According to ML-r²SCAN, La2Ir3PdGa4 (Amm2) has a compression modulus of 131 GPa. At the ML-r²SCAN level, CuMgP4O12 (C2/c) shows a hole effective mass mp* of 16.8 mₑ.